Machine-learning estimates, not calculations

Cc Cu2SnS3(010) on F-43m GaP(110) by ML-estimated r2SCAN+rVV10 -> work of separation 1.72 J/m2
P63/mmc Mg(10-10)/Pm-3m TbHg(100) interface by ML-estimated r2SCAN+rVV10 -> work of separation 1.74 J/m2
Cmcm SrSn(111)/P42/mmc PtS(110) interface by ML-estimated r2SCAN+rVV10 (remark: this method failed a lab check: work of separation) -> work of separation 2.17 J/m2
Fm-3m SrCl2(111) on Fm-3m LiI(111) by ML-estimated r2SCAN+rVV10 -> work of separation 0.3 J/m2